Estimates, from a fitted model

Columns: ML-estimated compression modulus [GPa]; ML-estimated Debye temperature [K]; ML-estimated thermal conductivity [W/(m K)]; ML-estimated average atomic volume [Å³]; ML-estimated linear thermal expansion coefficient [10⁻⁶/K]
Mg2NiO4 159, 616, 8.6, 9.97, 9
C2/m P2S3 14.1, 226, 3.11, 23.0, 25
CeInO3 155, 399, 4.10, 14.05, 10
Mo3H2O8 (No. 62) 114, 474, 6.3, 10.61, 12
LaLiSb2 54, 249, 15.1, 26.2, 17
GdInFe4W2O15 184, 440, 3.00, 11.43, 6.6
HfCl2 46.2, 236, 7.7, 21.2, 16
BaGa6Fe4Co10Sn12 118, 331, 4.46, 16.78, 13
LaFe5 93, 311, 12.6, 15.59, 11
BaZn(GeO3)2 81, 373, 2.23, 14.11, 10
TmP2 90, 353, 4.30, 19.12, 10
Cr0.97In0.03O2 229, 701, 9.3, 9.58, 6.6
Cd2Ge 59, 231, 12.1, 22.7, 18
Mn2(GaO3)(OH)·H2O 92, 475, 3.45, 9.62, 11
Be0.9Ba0.1O (No. 186) 157, 799, 13.4, 8.93, 7.9
Bi3TeCl 36.0, 135, 0.57, 32.4, 19